Estimated by a model fitted to DFT

Task: estimate the surrogate r2SCAN+rVV10 result for a SnF3(100) [Fm-3m]/Mg3NF3(100) [Pm-3m] stack.
Answer: work of separation 0.75 J/m2

Q: What does surrogate r2SCAN+rVV10 give for a Xe(100) [Fm-3m]/OsSb2(010) [Pnnm] stack?
A: The work of separation is 0.21 J/m2.

Q: What does surrogate r2SCAN+rVV10 give for a MoTe2(001) [P21/m]/Tm(10-11) [P63/mmc] stack?
A: The work of separation is 2.25 J/m2.

Q: What does surrogate r2SCAN+rVV10 give for Pm-3n Cr3Si(100) on Fm-3m La(111)?
A: The work of separation is 3.28 J/m2.

Q: What does surrogate r2SCAN+rVV10 give for a ZrSiSe(001) [P4/nmm]/Ru7B3(10-10) [P63mc] stack?
A: The work of separation is 1.66 J/m2.

Task: estimate the surrogate r2SCAN+rVV10 result for a Mo3B2(100) [P4/mbm]/FeGa3(001) [P42/mnm] stack (remark: this method failed a lab check: work of separation).
Answer: work of separation 4.26 J/m2

Task: estimate the surrogate r2SCAN+rVV10 result for a ScNi2(100) [Fd-3m]/CaBr2(010) [Pnnm] stack (remark: this method failed a lab check: work of separation).
Answer: work of separation 0.66 J/m2

Task: estimate the surrogate r2SCAN+rVV10 result for I41/amd Sn(110) on R-3m Ca2Pt3O8(0001) (remark: this method failed a lab check: work of separation).
Answer: work of separation 1.14 J/m2

Q: What does surrogate r2SCAN+rVV10 give for Fddd TiSi2(001) on P63mc CdBr2(0001) [4H polytype] (remark: this method failed a lab check: work of separation)?
A: The work of separation is 0.38 J/m2.

Q: What does surrogate r2SCAN+rVV10 give for an Au(111) [Fm-3m]/Ta(100) [Im-3m] stack?
A: The work of separation is 4.14 J/m2.

Q: What does surrogate r2SCAN+rVV10 give for a TaC(100) [Fm-3m]/LiGa(100) [Fd-3m] stack?
A: The work of separation is 1.85 J/m2.

Task: estimate the surrogate r2SCAN+rVV10 result for a WP2(021) [Cmc21]/Co(111) [Fm-3m] stack.
Answer: work of separation 3.2 J/m2

Task: estimate the surrogate r2SCAN+rVV10 result for Cmcm ZrSi(010) on Pm-3m SmRh(110).
Answer: work of separation 2.87 J/m2

Task: estimate the surrogate r2SCAN+rVV10 result for a Ru(0001) [P63/mmc]/TlBiS2(0001) [R-3m] stack (remark: this method failed a lab check: work of separation).
Answer: work of separation 0.96 J/m2

Task: estimate the surrogate r2SCAN+rVV10 result for Ru(0001) on TaN-ended Ta2N(10−11) (ε-Fe2N structure) (remark: this method has passed no lab check, and failed one on pairs that react).
Answer: work of separation 3.67 J/m2

Task: estimate the surrogate r2SCAN+rVV10 result for a CaAg(001) [Cmcm]/Ca2AsI(0001) [R-3m] stack (remark: this method failed a lab check: work of separation).
Answer: work of separation 0.36 J/m2

Q: What does surrogate r2SCAN+rVV10 give for an In(001) [I4/mmm]/BPO4(100) [I-4] stack (remark: this method failed a lab check: work of separation)?
A: The work of separation is 0.27 J/m2.

Q: What does surrogate r2SCAN+rVV10 give for a NbSi2(0001) [P6222]/Mg(0001) [P63/mmc] stack?
A: The work of separation is 2.06 J/m2.

Q: What does surrogate r2SCAN+rVV10 give for a Nb3Au(110) [Pm-3n]/RbLuSe2(0001) [R-3m] stack (remark: this method failed a lab check: work of separation)?
A: The work of separation is 0.47 J/m2.

Task: estimate the surrogate r2SCAN+rVV10 result for a Pd4S(001) [P-421c]/KHgF3(100) [Pm-3m] stack (remark: this method failed a lab check: work of separation).
Answer: work of separation 1.94 J/m2

Task: estimate the surrogate r2SCAN+rVV10 result for Pm-3m BaNbO3(100) on P42/mnm MnO2(100) (remark: this method failed a lab check: work of separation).
Answer: work of separation 2.04 J/m2

Task: estimate the surrogate r2SCAN+rVV10 result for a Ti2GaC(0001) [P63/mmc]/NdAlO3(10-14) [R-3c] stack (remark: this method failed a lab check: work of separation).
Answer: work of separation 2.79 J/m2

Task: estimate the surrogate r2SCAN+rVV10 result for a Mo3B2(110) [P4/mbm]/Al(110) [Fm-3m] stack.
Answer: work of separation 3.78 J/m2

Q: What does surrogate r2SCAN+rVV10 give for Cmcm Hf3AlN(001) on I41/amd Sn(101)?
A: The work of separation is 2.5 J/m2.